Machine-learning estimates, not calculations

compound & functional & remark & work of separation [J/m²] \\
\hline
P4/nmm ZrS(001)/C2/m CoGe(100) junction & ML-r2SCAN+rVV10 & - & 1.66 \\
Pnma GdScO3(100) on Pnma SrSnO3(001) & ML-r2SCAN+rVV10 & - & 3 \\
P6$_{2}$22 TaGe$_{2}$(0001)/P$\bar{6}$m2 MoC(11$\bar{2}$0) junction & ML-r2SCAN+rVV10 & - & 3.76 \\
Pnnm PtGe2(010) on Pnma CaH2(001) & ML-r2SCAN+rVV10 & this method failed a lab check: work of separation & 1.07 \\
I4/m Nb4N5(100) on P63/mmc Ti2GaN(0001) & ML-r2SCAN+rVV10 & - & 4.73 \\
Aea2 Si$_{2}$CN$_{4}$(100)/P4$_{2}$/mnm MgF$_{2}$(100) junction & ML-r2SCAN+rVV10 & - & 1.41 \\
Ta(110) in contact with B-terminated NbB$_{2}$(0001) & ML-r2SCAN+rVV10 & this method has passed no lab check, and failed one on pairs that react & 6.62 \\
P3$_{1}$21 AlPO$_{4}$(10$\bar{1}$0)/R$\bar{3}$m KErS$_{2}$(10$\bar{1}$4) junction & ML-r2SCAN+rVV10 & - & 0.56 \\
Fm$\bar{3}$m TaC(100)/R$\bar{3}$m Ca$_{2}$PI(10$\bar{1}$4) junction & ML-r2SCAN+rVV10 & this method failed a lab check: work of separation & 0.72 \\
Pmmn Cu3Al(001) on R-3 BaSnF6(01-12) & ML-r2SCAN+rVV10 & this method failed a lab check: work of separation & 0.59 \\
Pm$\bar{3}$m SrTl(100)/Fm$\bar{3}$m LiCl(100) junction & ML-r2SCAN+rVV10 & this method failed a lab check: work of separation & 0.43 \\
Cmcm ZrTe$_{5}$(010)/Fm$\bar{3}$m Ir(100) junction & ML-r2SCAN+rVV10 & - & 1.96 \\
I-4 Ni3P(110) on Fm-3m TbAs(100) & ML-r2SCAN+rVV10 & - & 1.85 \\
Fm-3m ScSb(100) on Pnnm RuSb2(101) & ML-r2SCAN+rVV10 & this method failed a lab check: work of separation & 1.34 \\
Pm$\bar{3}$m Ca$_{3}$SnO(100)/Fm$\bar{3}$m Mg$_{2}$Si(110) junction & ML-r2SCAN+rVV10 & - & 0.96 \\
Pm$\bar{3}$m Ni$_{3}$Ge(111)/P6$_{3}$/mmc Pr(0001) junction & ML-r2SCAN+rVV10 & - & 2.97 \\
Fd-3m LiGa(110) on Fm-3m ZrO2(110) & ML-r2SCAN+rVV10 & this method failed a lab check: work of separation & 1.5 \\
I4/mmm TiGa$_{3}$(112)/P6$_{3}$mc Ru$_{7}$B$_{3}$(10$\bar{1}$0) junction & ML-r2SCAN+rVV10 & - & 3.94 \\
Fd$\bar{3}$m ZrMo$_{2}$(110)/Im$\bar{3}$m W(110) junction & ML-r2SCAN+rVV10 & - & 5.26 \\
Pm$\bar{3}$m TbMg(100)/Fd$\bar{3}$m LuIr$_{2}$(110) junction & ML-r2SCAN+rVV10 & - & 3.9 \\
I4/m Nb$_{5}$Te$_{4}$(100)/P$\bar{3}$m1 Ge$_{2}$As$_{2}$Te$_{5}$(0001) junction & ML-r2SCAN+rVV10 & this method failed a lab check: work of separation & 0.19 \\
P4/mbm Nb$_{3}$B$_{2}$(111)/P6$_{3}$/mmc PtSb(10$\bar{1}$0) junction & ML-r2SCAN+rVV10 & - & 2.69 \\
P4/mmm FePt(001)/Pnma YScO$_{3}$(100) junction & ML-r2SCAN+rVV10 & this method failed a lab check: work of separation & 2.11 \\
Pnma TiB(210) on Fm-3m NaCl(100) & ML-r2SCAN+rVV10 & this method failed a lab check: work of separation & 0.63 \\
Cu(111) in contact with RhSi(110) & ML-r2SCAN+rVV10 & this method has passed no lab check, and failed one on pairs that react & 3.09 \\
P63/mmc PtSn(10-10) on Pm-3m ScAl3(100) & ML-r2SCAN+rVV10 & - & 1.82 \\
I4/mmm NbPd$_{3}$(112)/Fm$\bar{3}$m K$_{2}$Te(111) junction & ML-r2SCAN+rVV10 & this method failed a lab check: work of separation & 0.98 \\
P6$_{3}$/mmc PtSn(10$\bar{1}$0)/Fm$\bar{3}$m PbS(100) junction & ML-r2SCAN+rVV10 & this method failed a lab check: work of separation & 0.93 \\
Rh(001) on Ta2O5(111) (B-type pentoxide structure) & ML-r2SCAN+rVV10 & this method failed a lab check: a work of adhesion's change between two substrates & 1.4 \\
P6$_{3}$mc PbI$_{2}$(0001)/P$\bar{3}$m1 AgScSe$_{2}$(10$\bar{1}$2) junction & ML-r2SCAN+rVV10 & - & 0.25 \\
P$\bar{3}$m1 HfTe$_{2}$(0001)/Pmn2$_{1}$ Ag$_{3}$PSe$_{4}$(010) junction & ML-r2SCAN+rVV10 & this method failed a lab check: work of separation & 0.29 \\
C2/m Nb$_{2}$Se(001)/P3$_{2}$21 CaIr$_{2}$P$_{2}$(10$\bar{1}$0) junction & ML-r2SCAN+rVV10 & this method failed a lab check: work of separation & 1.56 \\